tetragonal CsScZr2SbTe (P4mm, #99), (111) facet; ML-DFT (r2SCAN); E_surf 0.66 J/m²
hexagonal HoMgB4 (P6/mmm, #191), (20-23) facet; ML-DFT (r2SCAN); E_surf 2.13 J/m²